## monoclinic CsHgTe (C2/m)
ML-HSE06 results
estimated band gap: 1.37 eV

## triclinic Li2B3O4N (P-1)
ML-DD-RSH-CAM with spin-orbit coupling results
estimated band gap: 9.63 eV

## monoclinic KHoO2 (C2/c)
ML-GW (G0W0@r²SCAN) results
remark: 4f levels left out
estimated band gap: 6.38 eV

## triclinic SrCa7Sc4Cd2O16 (P-1)
ML-DD-r²SCANH results
estimated band gap: 5.88 eV

## trigonal ThCu3As2 (P-3m1)
ML-HSE06 results
estimated band gap: 0.00 eV

## monoclinic CsCu2Se3 (C2/m)
ML-HSE06 results
estimated band gap: 0.00 eV

## K6PdAs2 (R-3m)
ML-HSE06 results
estimated band gap: 0.76 eV

## monoclinic YSc2Ge6SbTe12 (C2/m)
ML-HSEsol results
estimated band gap: 1.12 eV

## MnNbCo3B4 (Cmmm)
ML-HSE06 results
estimated band gap: 0.00 eV

## monoclinic BaNb3VO6 (P2/m)
ML-HSE06 results
estimated band gap: 0.00 eV

## Ca2(CN2)Cl2 (P-1)
ML-HSEsol results
estimated band gap: 5.72 eV

## C7H12N2O3 (P-1)
ML-HSE06 results
estimated band gap: 5.35 eV

## orthorhombic KSrMoF6 (Imma)
ML-HSE06 results
estimated band gap: 3.67 eV

## YZr26O54 (Fm-3m)
ML-HSE06 results
estimated band gap: 0.00 eV

## cubic Ra2PrSbO6 (Fm-3m)
ML-HSE06 results
remark: 4f levels left out
estimated band gap: 5.46 eV

## triclinic C16H36Ag2N8O8 (P-1)
ML-HSE06 results
estimated band gap: 4.76 eV

## orthorhombic LaSSe (Cmce)
ML-HSE06 results
estimated band gap: 0.82 eV

## ZnInGeSb3 (Cm)
ML-HSE06 results
estimated band gap: 0.04 eV

## tetragonal Ba16BiAs7N16 (P4bm)
ML-HSE06 results
estimated band gap: 0.82 eV

## monoclinic Ta2O5 (C2/m)
ML-HSE06 results
estimated band gap: 4.06 eV

## Mg3V3Ga3Si2Se16 (P1)
ML-HSE06 results
estimated band gap: 1.70 eV

## tetragonal BeIn2Se4 (I-42m)
ML-HSE06 results
estimated band gap: 2.04 eV

## monoclinic CaPbTeO6 (P2_1/c)
ML-HSE06 results
estimated band gap: 2.84 eV

## orthorhombic La3MnN3 (Cmcm)
ML-HSE06 results
estimated band gap: 0.00 eV

## monoclinic SrGa2Si2O8 (P2_1/c)
ML-HSE06 results
estimated band gap: 5.98 eV

## orthorhombic Sn(OH)Br (Pbam)
ML-HSE06 results
estimated band gap: 3.20 eV

## orthorhombic CsCuGaF6 (Imma)
ML-HSE06 results
estimated band gap: 4.49 eV

## monoclinic K2AsTe3 (P2_1/c)
ML-HSE06 results
estimated band gap: 1.41 eV

## orthorhombic LaCrS3 (Pnma)
ML-DD-RSH-CAM with spin-orbit coupling results
estimated band gap: 1.21 eV

## cubic CaBeAl6Co6B6 (P-43m)
ML-HSE06 results
estimated band gap: 0.00 eV

## rhombohedral Y2Sc2O4(OH)2S (R-3m)
ML-G0W0 with spin-orbit coupling results
estimated band gap: 4.04 eV

## Sc2HfO5 (C2/c)
ML-GW (G0W0@r²SCAN) results
estimated band gap: 6.60 eV